A fitted model's guesses for possibly hypothetical materials (not first-principles results).

amorphous Si84B16 oxynitride with 23% N by ML-r2SCAN with HSE06's shift (remark: a learned potential made the glass; this method failed a lab check) -> predicted Tauc gap 5.68 eV
melt-quenched amorphous 54HfO2–46WO3 (mol%) by ML-r2SCAN with HSE06's shift (remark: a learned potential made the glass; this method failed a lab check) -> predicted Tauc gap 4.18 eV
melt-quenched amorphous Sb26As19Co55 by ML-r2SCAN with HSE06's shift (remark: a learned potential made the glass; this method failed a lab check) -> predicted Tauc gap 2.19 eV
melt-quenched amorphous 33.6Ta2O5–25.9Nb2O5–27.6TiO2–12.9Ga2O3 (mol%) by ML-r2SCAN with HSE06's shift (remark: a learned potential made the glass; this method failed a lab check) -> predicted Tauc gap 4.32 eV
amorphous Sr45Si44P11 oxide by ML-r2SCAN with HSE06's shift (remark: a learned potential made the glass; this method failed a lab check) -> predicted Tauc gap 6.24 eV
melt-quenched amorphous 31SiO2–30PbO–26BaO–13TeO2 (mol%) by ML-r2SCAN with HSE06's shift (remark: a learned potential made the glass; this method failed a lab check) -> predicted Tauc gap 3.59 eV
amorphous Hf31W29Ni23La17 oxide by ML-r2SCAN with HSE06's shift (remark: a learned potential made the glass; this method failed a lab check) -> predicted Tauc gap 4.25 eV
melt-quenched amorphous Ge54Sb19Se27 by ML-r2SCAN with HSE06's shift (remark: a learned potential made the glass; this method failed a lab check) -> predicted Tauc gap 0.39 eV
melt-quenched amorphous LaO1.348N0.101 by ML-r2SCAN with HSE06's shift (remark: a learned potential made the glass; this method failed a lab check) -> predicted Tauc gap 3.42 eV
amorphous P70Zr30 oxide by ML-r2SCAN with HSE06's shift (remark: a learned potential made the glass; this method failed a lab check) -> predicted Tauc gap 5.87 eV
melt-quenched amorphous 66WO3–34TeO2 (mol%) by ML-r2SCAN with HSE06's shift (remark: a learned potential made the glass; this method failed a lab check) -> predicted Tauc gap 3.74 eV
melt-quenched amorphous Ge46Sb34S12Te8 by ML-r2SCAN with HSE06's shift (remark: a learned potential made the glass; this method failed a lab check) -> predicted Tauc gap 0.27 eV
melt-quenched amorphous Ti34S53Se13 by ML-r2SCAN with HSE06's shift (remark: a learned potential made the glass; this method failed a lab check) -> predicted Tauc gap 1.98 eV
melt-quenched amorphous In9Se42Te49 by ML-r2SCAN with HSE06's shift (remark: a learned potential made the glass; this method failed a lab check) -> predicted Tauc gap 0.69 eV
amorphous Cu78Y22 oxide by ML-r2SCAN with HSE06's shift (remark: a learned potential made the glass; this method failed a lab check) -> predicted Tauc gap 3.41 eV
melt-quenched amorphous 51.5SiO2–19.8P2O5–28.7MgO (mol%) by ML-r2SCAN with HSE06's shift (remark: a learned potential made the glass; this method failed a lab check) -> predicted Tauc gap 7.11 eV
melt-quenched amorphous W0.71Al0.29O2.028N0.358 by ML-r2SCAN with HSE06's shift (remark: a learned potential made the glass; this method failed a lab check) -> predicted Tauc gap 3.70 eV
amorphous Si39Al31Ge23P7 oxide by ML-r2SCAN with HSE06's shift (remark: a learned potential made the glass; this method failed a lab check) -> predicted Tauc gap 5.45 eV
melt-quenched amorphous Ge25Sb31Te33Se11 by ML-r2SCAN with HSE06's shift (remark: a learned potential made the glass; this method failed a lab check) -> predicted Tauc gap 0.45 eV
melt-quenched amorphous 33.3Bi2O3–45.3GeO2–21.3ZrO2 (mol%) by ML-r2SCAN with HSE06's shift (remark: a learned potential made the glass; this method failed a lab check) -> predicted Tauc gap 3.82 eV
melt-quenched amorphous Sb14Si6Te80 by ML-r2SCAN with HSE06's shift (remark: a learned potential made the glass; this method failed a lab check) -> predicted Tauc gap 0.60 eV
melt-quenched amorphous Si0.58B0.31Al0.11O0.733N0.704 by ML-r2SCAN with HSE06's shift (remark: a learned potential made the glass; this method failed a lab check) -> predicted Tauc gap 5.11 eV
melt-quenched amorphous Ge35Si17S29Te19 by ML-r2SCAN with HSE06's shift (remark: a learned potential made the glass; this method failed a lab check) -> predicted Tauc gap 0.84 eV
amorphous Zr73Al21Hf6 oxynitride with 50% N by ML-r2SCAN with HSE06's shift (remark: a learned potential made the glass; this method failed a lab check) -> predicted Tauc gap 3.14 eV
amorphous As15Ag27Sb38S20 by ML-r2SCAN with HSE06's shift (remark: a learned potential made the glass; this method failed a lab check) -> predicted Tauc gap 0.39 eV
amorphous Nb83P17 oxide by ML-r2SCAN with HSE06's shift (remark: a learned potential made the glass; this method failed a lab check) -> predicted Tauc gap 4.18 eV
amorphous Si71B15Al14 oxide by ML-r2SCAN with HSE06's shift (remark: a learned potential made the glass; this method failed a lab check) -> predicted Tauc gap 7.43 eV
amorphous Ti69Lu17Al14 oxide by ML-r2SCAN with HSE06's shift (remark: a learned potential made the glass; this method failed a lab check) -> predicted Tauc gap 4.17 eV
melt-quenched amorphous 64.3HfO2–19Ta2O5–16.7SiO2 (mol%) by ML-r2SCAN with HSE06's shift (remark: a learned potential made the glass; this method failed a lab check) -> predicted Tauc gap 5.01 eV
melt-quenched amorphous 52.8SiO2–22.2Al2O3–16.7La2O3–8.3TiO2 (mol%) by ML-r2SCAN with HSE06's shift (remark: a learned potential made the glass; this method failed a lab check) -> predicted Tauc gap 4.92 eV
melt-quenched amorphous Ge23Nb30Te47 by ML-r2SCAN with HSE06's shift (remark: a learned potential made the glass; this method failed a lab check) -> predicted Tauc gap 1.34 eV
melt-quenched amorphous B0.56Si0.44O0.97N0.5 by ML-r2SCAN with HSE06's shift (remark: a learned potential made the glass; this method failed a lab check) -> predicted Tauc gap 5.28 eV